CsInH2Mn2O8 (P21/c, no. 14) by ML-r²SCAN with spin–orbit coupling → spin-splitting coefficient αCB 0.000 eV Å
Tl2CeI2Cl4 (C2/m) by ML-r²SCAN with spin–orbit coupling → spin-splitting coefficient αCB 0.000 eV Å